Machine-learning estimates, not calculations

formula & case & method & result \\
\hline
zinc-blende GaAs & Al_Ga substitutional defect immediately neighbouring Si on the Ga sublattice & estimated HSE06 & binding energy (positive if they attract) (Fermi level at the conduction band's bottom) -0.02 eV \\
wurtzite AlN & Mo on Al's site next to Zn on Al's site & estimated HSE06 & complex binding energy, Mo_Al(-1) + Zn_Al(-1) → Mo_Al–Zn_Al(-2) -0.4 eV \\